AlZnBaSi2 [No. 119] / ML-r2SCAN meta-GGA / resistivity ρ at 300 K 25.5 micro-ohm cm
ScY4Se4 [No. 87], (231) surface / ML-r2SCAN meta-GGA / ΔE_F* (r2SCAN) -2.99 eV
Th2LiRbO6 [No. 173] / ML-r2SCAN meta-GGA / estimated band gap 2.69 eV
Al3Ca3N5 [No. 2] / ML-r²SCANh / ε(0) 14.9
non-crystalline Hf0.59Zr0.24Ti0.17O2 / ML-r2SCAN meta-GGA (remark: a learned potential made the glass) / static dielectric constant ε0 21.6
NiAl (110)/orthorhombic perovskite-type LaGaO3 (120) interface / ML-r²SCAN+rVV10 (remark: this method failed a lab check) / work of separation (WoS) 1.34 J m⁻²
Li (110)/Ti-terminated orthorhombic perovskite-type CaTiO3 (010) interface / ML-r²SCAN+rVV10 (remark: this method failed a lab check) / work of separation (WoS) 1.80 J m⁻²
non-crystalline SiSrOxNy (Si:Sr = 53:47, O:N = 63:37) / ML-r²SCAN+rVV10 (remark: a learned potential made the glass) / energy of formation -2.46 eV atom⁻¹